Machine-learning estimates, not calculations

P63/mmc Ti2AlN(0001) on Fd-3m Ge(111) by estimated r²SCAN+rVV10 (remark: this method failed a lab check: work of separation) => work of separation 3.28 J/m²
hexagonal Re(0001) on top of monoclinic CuAl(10-1) by estimated r²SCAN+rVV10 => work of separation 3.78 J/m²
oP<sub>10</sub>-CrB<sub>4</sub>(101) on top of orthorhombic AlInN<sub>2</sub>(100) [wurtzite (11-20)] by estimated r²SCAN+rVV10 (remark: this method failed a lab check: work of separation) => work of separation 2.83 J/m²
fluorite-type PtIn<sub>2</sub>(111) on top of CsCl-type NdHg(111) by estimated r²SCAN+rVV10 => work of separation 2.1 J/m²
hexagonal AlB<sub>2</sub>(10-11) on top of cubic TiW(100) [bcc (100)] by estimated r²SCAN+rVV10 => work of separation 3.92 J/m²
fcc Au(100) on top of fcc Ni(110) by estimated r²SCAN+rVV10 => work of separation 3.29 J/m²
orthorhombic Ru<sub>4</sub>Si<sub>3</sub>(010) on top of trigonal SrGeTeO<sub>6</sub>(11-20) by estimated r²SCAN+rVV10 (remark: this method failed a lab check: work of separation) => work of separation 2.21 J/m²
hexagonal Hf<sub>5</sub>Ge<sub>3</sub>(10-10) on top of tetragonal Si<sub>3</sub>Ge(112) [diamond structure (110)] by estimated r²SCAN+rVV10 (remark: this method failed a lab check: work of separation) => work of separation 3.46 J/m²